Neural-network predictions for materials that may not exist (not calculations)

SrCuAs(0001) (P63/mmc)/AuInSe2(110) (I-42d); ML-r2SCAN+rVV10 with HSE06 band edges; conduction-band offset (SrCuAs minus AuInSe2): 1.1 eV
I-42d ZnGeP2(100) on F-43m MgTe(110); ML-r2SCAN+rVV10 with HSE06 band edges; conduction-band offset (ZnGeP2 minus MgTe): -0.5 eV